Predictions of a model fitted to DFT for materials that may not exist:

crystalline CuRu gate on amorphous Al2O3; ML-r²SCAN (remark: a learned potential made the glass; this method failed a lab check); effective work function 4.69 eV
melt-quenched amorphous Te51Sc49; ML-r²SCAN (remark: a learned potential made the glass); static dielectric constant 17.6
amorphous Si95N5 at 2.567 g/cm³; ML-r²SCAN+rVV10 (remark: a learned potential made the glass); formation energy 0.18 eV/atom
Mn (space group P4132), dilute Si solute; ML-r²SCAN; heat of solution from its element -0.84 eV